Surrogate-model predictions

[estimated r²SCAN] rock-salt CTi, vacancy-assisted diffusion of substitutional gold on titanium sites: migration barrier = 5.13 eV
[estimated r²SCAN] GaN, interstitial chlorine diffusion, q = +3: migration barrier = 1.58 eV
[ML-HSE06] SiC [P63mc], Na migration by the vacancy mechanism, 4H, on Si's site, paired with a vacancy of Si, charge -1: migration barrier = 4.67 eV
[ML-r²SCAN] bulk 2H-Se₂W, interstitial iron diffusion, q = 0: migration barrier = 1.09 eV